Values estimated by a neural network for real and hypothetical materials:

film of Ta2GaC(0001) (P6_3/mmc) on NbN(100) (Fm-3m) by ML-r2SCAN+rVV10 (remark: this method failed a lab check) -> ideal work of separation 3.56 J m⁻²
lanthanum nickel gallium boride (LaNi3GaB) (space group P6/mmm) by ML-r2SCAN -> free-carrier plasma frequency 4.01 eV